Compound  Space group  System  Theory  Remark  Result
orthorhombic scandium molybdate  -  nitrogen dopant on an oxygen site  ML-HSE06  further charges may be stable  transition level above valence band (0/-1) 2.41 eV
GaBi2As3  I-4m2, no. 119  Ga and Bi on each other's sites, charge: 0  ML-r2SCAN+rVV10  -  energy to exchange two nearby atoms 0.51 eV
V6MoBi5  Immm  -  ML-r2SCAN  -  plasma frequency 2.15 eV
PbTiO3/KNb0.75Ta0.25O3 interface on a (001) LSAT substrate  -  -  an ML model of a dielectric-dependent hybrid + SOC  this method failed a lab check  electron barrier from the first layer into the second -0.51 eV
calcium disilicide (CaSi2)  Pnma, no. 62  calcium vacancy diffusion, path: the easiest  ML-HSE06 on a learned potential's paths  -  migration barrier 1.00 eV
monolayer α-In2Se3 (octahedral In down) on Cu(100)  -  -  ML-r2SCAN+rVV10  -  unrelaxed work of separation 1.58 J/m²
Y2Ni2Ir2P3  I-4m2  (116) surface  ML-RPBE  -  adsorption energy of H by RPBE -0.58 eV
C26H16N8Se4  P-1, no. 2  -  ML-r2SCAN+rVV10  -  hole mass 4.2 m_e
Ru15Hf  Pm-3m  -  ML-r2SCAN  -  predicted band gap 0.00 eV
ZnAl3GeN5  P2221  -  ML-r2SCAN  -  electronic permittivity 4.70
Ni6Co8NbGe7  P42/mmc, no. 131  -  ML-r2SCAN  -  predicted band gap 0.00 eV
VNbO4  I41/a, no. 88  -  ML-r2SCAN+U and PBEsol+U  -  static dielectric constant 46.5
Hg2U  P6/mmm, no. 191  U and Hg on each other's sites, charge: 0  ML-r2SCAN  -  energy to exchange two nearby atoms 1.96 eV
ScFe electrode on HfSiO4  -  -  ML-r2SCAN  a learned potential made the glass; this method failed a lab check  effective work function 3.72 eV
GeIrSe  P21, no. 4  arsenic dopant on a selenium site  ML-r2SCAN with HSE06 band edges  further charges may be stable  transition level above valence band (0/-1) 0.00 eV
GeSe  R3m  temperature: 300  ML-r2SCAN+rVV10  -  mean lattice thermal conductivity with one isotope of each element at 300 K by the Boltzmann equation in r2SCAN 4.6 W/(m K)